Estimates, from a fitted model

For each compound: ML-estimated fundamental gap [electronvolts]; ML-estimated average volume per atom [Å³ per atom]; ML-estimated enthalpy of formation ΔH_f [eV/atom]
Tl0.97In0.8Sn0.03Se2 1.5 28.1 -0.54
FeCs4Br6 3.2 39.2 -1.7
HfS1.1Te0.9 0.79 25.9 -1.4
RbPF3 [C2/m, No. 12] 6.3 19.04 -2.7
SnKSO3F 3.8 17.41 -1.9
Cs0.3K0.7BS2 3.5 26.1 -1.0
KSi0.98Ge0.02HO3 6.8 13.23 -2.4
Mo6SnS10 0.65 18.20 -0.80
Cs0.6Co1.005S6H2.4 2.0 20.1 -0.42
Sr0.92Ba0.08TiO3 3.3 12.00 -3.5
AgRb3Sb2O8 2.1 16.94 -1.5
Sb0.2Bi0.8SeF 1.4 22.1 -1.2
Ca2NiMoO6 2.0 11.38 -2.5
RbLa0.94Nd0.06S2 3.7 30.4 -2.1
Cu0.99Ag0.01Fe2S3 [Pnma, No. 62] 0.56 18.81 -0.51
SiTe3Al2 1.9 29.9 -0.49